KLaGeS4 (P21) was studied in ML-r²SCAN+rVV10, where its estimated minimum direct band gap equals 2.86 eV.
Within ML-r²SCAN+rVV10, K2Bi4Cl9O2 (P1) is found to have an estimated minimum direct band gap of 1.70 eV.
Tl5SbO5 (Cmc21) was studied in ML-hybrid DFT (HSE06), where its estimated minimum direct band gap equals 2.30 eV.
In2WO6 (P42/mnm) was studied in ML-DFT (r2SCAN), where its estimated minimum direct band gap equals 2.12 eV.
Within ML-hybrid DFT (HSE06), CaMgAl2Te2Se3 (P3m1) is found to have an estimated minimum direct band gap of 2.32 eV.
Within ML-GW (G0W0 from r²SCAN), BiRuSe (P213) is found to have an estimated minimum direct band gap of 0.87 eV.
ordered Mg0.5Hg0.5BeTe2 (C2221) was studied in ML-hybrid DFT (HSE06), where its estimated minimum direct band gap equals 2.25 eV.
Within ML-DFT (r2SCAN), Ba2Na2ZnO2S2 (I4/mmm) is found to have an estimated minimum direct band gap of 2.60 eV.
Within ML-hybrid DFT (HSE06), GeAsPRhBr4Cl13 (P-1) is found to have an estimated minimum direct band gap of 2.78 eV.
Within ML-DFT (r2SCAN), WO2F2 (P-3) is found to have an estimated minimum direct band gap of 4.08 eV.
Within ML-hybrid DFT (HSE06), ScTl8Sb7Te16 (Fd-3m) is found to have an estimated minimum direct band gap of 0.72 eV.
Ag2SnTeO6 (R3) was studied in ML-hybrid DFT (HSE06), where its estimated minimum direct band gap equals 1.72 eV.
Within ML-hybrid DFT (HSE06), ZnGa2Se2S2 (Pm) is found to have an estimated minimum direct band gap of 2.11 eV.
Within ML-DFT (r2SCAN), Be3Ga6Sn5GeN16 (Pmc21) is found to have an estimated minimum direct band gap of 1.61 eV.
Within ML-r²SCAN+rVV10, C5H4N2O4Zn (P21/c) is found to have an estimated minimum direct band gap of 3.44 eV.
Within ML-hybrid DFT (HSE06), BaNaHoMnF10 (C2/m) (remark: 4f levels left out) is found to have an estimated minimum direct band gap of 4.95 eV.
cubic perovskite RbPaO3 was studied in ML-hybrid DFT (HSE06), where its estimated minimum direct band gap equals 5.18 eV.
BaSrCuO3 (Imm2) was studied in ML-DFT (r2SCAN), where its estimated minimum direct band gap equals 1.22 eV.
Pt2Mo14Ga3O8F15 (R-3) was studied in ML-DFT (r2SCAN), where its estimated minimum direct band gap equals 1.09 eV.
Within ML-r²SCAN+rVV10, Nb3I4Br4Cl2F2 (Immm) is found to have an estimated minimum direct band gap of 1.11 eV.
Within ML-r²SCAN+U, Sr3Mn2O8 (R-3m) is found to have an estimated minimum direct band gap of 2.24 eV.
SrSeS2 (P-421m) was studied in ML-hybrid DFT (HSE06), where its estimated minimum direct band gap equals 2.40 eV.
Within ML-r²SCAN+rVV10, O10Y7N3 (P-1) is found to have an estimated minimum direct band gap of 2.29 eV.
Within ML-DFT (r2SCAN), HgBaTe2 (P-4m2) is found to have an estimated minimum direct band gap of 0.73 eV.